Machine-learning estimates, not calculations

At the ML-predicted r²SCAN+rVV10 level, the HfC(100) [Fm-3m]/HfO2(11-1) [P2_1/c] interface (remark: this method failed a lab check: work of separation) shows a work of separation (WoS) of 1.48 J m-2. According to ML-predicted r²SCAN+rVV10, the ScNi2(110) [Fd-3m]/Cu3NbS4(110) [P-43m] interface (remark: this method failed a lab check: work of separation) has a work of separation (WoS) of 2.28 J m-2. At the ML-predicted r²SCAN+rVV10 level, the Ga2AsP(100) [P-4m2] [zincblende (110)]/SrH2(100) [Pnma] interface shows a work of separation (WoS) of 1.15 J m-2. At the ML-predicted r²SCAN+rVV10 level, the Zr5Si3(0001) [P6_3/mcm]/ScPt(111) [Pm-3m] interface shows a work of separation (WoS) of 3.86 J m-2. At the ML-predicted r²SCAN+rVV10 level, R-3 MgPSe3(0001) on Pnma CaSc2O4(100) shows a work of separation (WoS) of 0.38 J m-2. According to ML-predicted r²SCAN+rVV10, the YMg(100) [Pm-3m]/CuGaSe2(110) [I-42d] interface (remark: this method failed a lab check: work of separation) has a work of separation (WoS) of 2.9 J m-2. At the ML-predicted r²SCAN+rVV10 level, P-3m1 Sc2C(01-11) on Im-3m Ra(100) shows a work of separation (WoS) of 0.82 J m-2. At the ML-predicted r²SCAN+rVV10 level, the Fe(100) [Im-3m]/ThOS(001) [P4/nmm] interface (remark: this method failed a lab check: work of separation) shows a work of separation (WoS) of 2.5 J m-2. At the ML-predicted r²SCAN+rVV10 level, the Co2B(101) [I4/mcm]/Ac(100) [Fm-3m] interface shows a work of separation (WoS) of 3.37 J m-2. According to ML-predicted r²SCAN+rVV10, the Bi2O2Se(112) [I4/mmm]/BaS3(100) [P-42_1m] interface has a work of separation (WoS) of 0.44 J m-2. According to ML-predicted r²SCAN+rVV10, the PdAs2(110) [Pa-3]/Nb5Te4(100) [I4/m] interface has a work of separation (WoS) of 0.69 J m-2. According to ML-predicted r²SCAN+rVV10, the Pt2Te3(0001) [R-3m]/RbN3(112) [I4/mcm] interface (remark: this method failed a lab check: work of separation) has a work of separation (WoS) of 0.22 J m-2. At the ML-predicted r²SCAN+rVV10 level, the CuGaSe2(110) [I-42d]/CdTe(110) [F-43m] interface shows a work of separation (WoS) of 0.24 J m-2. At the ML-predicted r²SCAN+rVV10 level, the Mo3Te4(10-11) [R-3]/Ru2Si(010) [Pnma] interface shows a work of separation (WoS) of 1.61 J m-2. At the ML-predicted r²SCAN+rVV10 level, the Sc2C(01-11) [P-3m1]/SrTiO3(110) [Pm-3m] interface (remark: this method failed a lab check: work of separation) shows a work of separation (WoS) of 2.07 J m-2. At the ML-predicted r²SCAN+rVV10 level, the TeO3(0001) [R-3c]/Na3P(0001) [P6_3/mmc] interface shows a work of separation (WoS) of 2.88 J m-2. According to ML-predicted r²SCAN+rVV10, Sc(0001) on a ThO2(111) substrate (remark: this method failed a lab check: a work of adhesion's change between two substrates) has an interfacial cleavage energy of 1.54 J m-2. At the ML-predicted r²SCAN+rVV10 level, P4/nmm LaOBr(001) on R-3 CaPdF6(11-20) shows a work of separation (WoS) of 0.49 J m-2. According to ML-predicted r²SCAN+rVV10, Fd-3m LiGa(110) on Pm-3m TmIn3(110) has a work of separation (WoS) of 1.69 J m-2. At the ML-predicted r²SCAN+rVV10 level, the Yb(110) [Fm-3m]/ScPtSb(110) [F-43m] interface (remark: this method failed a lab check: work of separation) shows a work of separation (WoS) of 2.06 J m-2. At the ML-predicted r²SCAN+rVV10 level, P-421m BaTe3(100) on P63mc BeO(10-10) shows a work of separation (WoS) of 0.36 J m-2. According to ML-predicted r²SCAN+rVV10, Fm-3m TaN(100) on Cmcm CaPtO3(010) (remark: this method failed a lab check: work of separation) has a work of separation (WoS) of 2.14 J m-2. At the ML-predicted r²SCAN+rVV10 level, Pm-3m CoGa(110) on Fm-3m Au(111) shows a work of separation (WoS) of 2.6 J m-2. According to ML-predicted r²SCAN+rVV10, the MoN(10-11) [P6_3mc]/FePt(100) [P4/mmm] interface has a work of separation (WoS) of 4.51 J m-2.